Note: every value here is a machine-learned estimate of the named method's result; none was calculated or measured. Some random noise has been added.

The ML-estimated HSE06 data give the binding energy (neutral pair from neutral constituents, positive if bound) for the Y-O pair (Y<sub>Ga</sub>–O<sub>i</sub>) in GaAs as about 0.88 eV.
Turning to the antimony-fluorine pair (Sb_O–F_i) in rutile titanium(IV) oxide, the ML-estimated HSE06 pairing energy (positive means attraction) for neutral defects amounts to 2.65 eV.
The ML-estimated HSE06 result for the pairing energy (energy cost of separating the pair) for neutral pair from neutral constituents of a W–Hf defect pair (W(i)–Hf(i)) in cubic Y2O3 (Ia-3, cubic) is about 0.4 eV.
ML-estimated HSE06 puts the binding energy (positive if they attract) (between neutral defects) for the O vacancy neighboring P substituting for Si in zircon-type hafnium orthosilicate at 1.4 eV.
Note that the ML-estimated HSE06 binding energy (neutral pair from neutral constituents, energy released on pairing) for the Pt_i–S_i center in gallium nitride (GaN) is 3.3 eV.
For a system consisting of a nearest-neighbor Na(i)–S(O) pair in θ-alumina (C2/m), the ML-estimated HSE06 Eb for neutral defects (energy released on pairing) is -0.30 eV.
Next is a complex of a Ge vacancy and a substitutional Zr impurity at the Ge site in α-quartz germanium oxide (P3₁21, #152), where ML-estimated HSE06 puts the E_bind (positive means attraction) for neutral defects at 2.93 eV.
The table lists the ML-estimated HSE06 pair binding energy (neutral defects, isolated defects minus complex) for a vacancy of O next to interstitial Zn in rhombohedral LaAlO3 (R-3c) as 3.7 eV.
Next is Br on O's site next to interstitial Cr in rutile TiO2 (P42/mnm), where ML-estimated HSE06 puts the pairing energy for neutral defects (energy released on pairing) at about 0.0 eV.
The ML-estimated HSE06 data give the binding energy (positive if they attract) (between neutral defects) for Sc_Al-Pt_i in alpha-Al2O3 as 1.2 eV.
For the binding energy (positive if they attract) (between neutral defects) of the fluorine–sodium complex (F_{O}–Na_{i}) in alpha-Al2O3, ML-estimated HSE06 yields -0.42 eV.
Here the binding energy (positive if they attract) (between neutral defects) for a defect pair of Mn in an interstitial position and a Ga dopant on a W site in 2H-tungsten(IV) sulfide (P63/mmc, no. 194) is given by ML-estimated HSE06 as 1.84 eV.
With ML-estimated HSE06, the Eb (positive = bound) for neutral pair from neutral constituents for Be on Ce's site next to Sn on Ce's site in ceria (CeO2) (Fm-3m) is about 2.8 eV.
